Output of a DFT surrogate for materials that may not exist (not calculations).

ML-DFT (r2SCAN) predicts that CrPd [P213] has a shear elastic modulus of 59 GPa.